Every entry in this file is a machine-learned estimate of what the listed functional would return, not a calculated or measured result. Some random noise has been added.

For substitutional S with N on the C sublattice as its nearest neighbour in C, we find the ML-HSE06 binding energy (neutral pair relative to its separate neutral parts, positive if bound) to be 4.1 eV.
For a system consisting of rutile GeO2 containing S substituting for O and an interstitial H atom as nearest neighbours, the ML-HSE06 binding energy (drop in energy from two distant neutral defects to one neutral pair) is 0.1 eV.
Our ML-r2SCAN+rVV10 estimate of the impurity-modified work of separation for RuAl(110) on rhombohedral MoB2-type MoB2(10-14) with 12.8 atoms/nm² of B where the two meet (remark: this method has passed no lab check, and failed one on pairs that react) is 3.7 J/m2.
In ML-HSE06, the defect-pair binding energy associated with the Mg_Ga substitutional defect and the Co interstitial on neighbouring sites in wurtzite GaN (remark: all defects neutral) is 3.50 eV.
The ML-r2SCAN value of the relaxed interfacial work of separation for the Cu(111)/Zr-ended aluminium diboride-type ZrB2(0001) interface after the addition of 1.2e15 atoms/cm² of F (remark: not checked against measurements) is 0.29 J/m2.
The ML-r2SCAN number for the energy of segregation (dopant at the optimal interface site minus dopant in the semiconductor) of a single O interstitial at an interface site in the LaIr2/SiGe(001) stack (remark: an idealized interface) is -2.81 eV.
The neutral-pair binding energy (positive when the pair is more stable than its separate neutral parts) obtained with ML-HSE06 for one Ni atom in an interstitial position adjacent to substitutional As on the O site in anatase TiO2 is 2.4 eV.
When one Br atom in place of a host As atom with Mg on the Al sublattice as its nearest neighbour in AlAs (remark: all defects neutral) is treated with ML-HSE06, the defect-pair binding energy is about 2.63 eV.
The ML-HSE06 data give the defect-pair binding energy for Ni at a site normally held by Si next to P on the O sublattice in zircon, ZrSiO4 (remark: all defects neutral) as about 3.78 eV.
For Rh(111) bonded to LaPO4(010) (monazite structure) with Mg at 5.8 atoms per nm² in between (remark: this method failed a lab check: a work of adhesion's change between two substrates), we find the ML-r2SCAN+rVV10 separation energy per unit area (after relaxation, impurity kept on the side that minimizes the energy) to be 1.5 J/m2.
The neutral complex binding energy obtained with ML-HSE06 for B on the Al sublattice next to a single H interstitial in AlAs is about 1.0 eV.
